Surrogate-model predictions

Formula, Space group, System, Theory, Result
SiC, "F-43m, no. 216", "N hopping between interstitial positions, 3C, charge state +2", ML-HSE06, migration barrier 2.51 eV
monoclinic HfO2, P21/c, Ba on Hf's site next to a vacancy of Hf, estimated HSE06, E_bind for Ba_Hf′′ + V_Hf′′′′ -> (Ba_Hf-V_Hf)′′′′′′ (> 0 is attractive) -0.52 eV
alpha-Al2O3, -, Se-for-O substitution next to an interstitial Fe atom, ML-HSE06, E_bind for Se_O× + Fe_i•• -> (Se_O-Fe_i)•• (> 0 is attractive) 0.6 eV